Within ML-r2SCANh, CaNF2 in Immm is found to have an electronic contribution to the dielectric constant of 1.93.